ML estimates (not calculations).

AgNiVO₄ [Pbca, no. 61] / ML-r2SCAN shifted to the HSE06 gap / birefringence at 589 nm: 0.070
MgCuHgB2H12O12 [I41/amd] / ML-r2SCAN+rVV10 / maximum local magnetic moment: 0.67 μB
Hf₅Co₄ [C2/m, no. 12] / ML-r2SCAN meta-GGA / elastic constant C11: 189 GPa
Ho4Sc2AlRh3 [P3m1] / ML-r2SCAN meta-GGA / average speed of sound: 1.99 km/s